A fitted model's guesses for materials that may not exist

| crystal | symmetry | functional | result |
|---|---|---|---|
| AgInS4Zr | Imma, No. 74 | ML-r2SCAN | static dielectric constant κ 25 |
| HfRu2Zn | P4/mmm, No. 123 | ML-r2SCAN | free-carrier plasma frequency 5.6 eV |
| CuS10SiTi4 | Cm, No. 8 | ML-r2SCAN | estimated band gap 0.0 eV |
| MgF2 (magnesium fluoride) | Ibam, No. 72 | ML-r2SCAN | direction-averaged coefficient of linear thermal expansion (CLTE) at 300 K 13 ppm/K |